Surrogate-model predictions:

* tetragonal H10Zn4O9(100) surface in No. 137: ML-DFT (r2SCAN) E_surf 0.47 J/m2
* rhombohedral Ca4O3S(10-17) surface in No. 160: ML-r2SCAN+rVV10 E_surf 0.85 J/m2
* monoclinic Y2Sc4WN8(110) surface in No. 12: ML-DFT (r2SCAN) E_surf 1.19 J/m2
* cubic B7ScAs8(110) surface in No. 216: ML-r2SCAN+rVV10 E_surf 1.28 J/m2
* monoclinic MgZnHfIrSbO8(100) surface in No. 4: ML-DFT (r2SCAN) E_surf 0.84 J/m2
* La2PtAs2 in P63/mmc, (10-10) surface: ML-DFT (r2SCAN) E_surf 1.06 J/m2
* monoclinic BaMgGe2O6(110) surface in No. 15: ML-DFT (r2SCAN) E_surf 0.78 J/m2
* orthorhombic Ta4Ga2Au(010) surface in No. 55: ML-r2SCAN+rVV10 E_surf 2.43 J/m2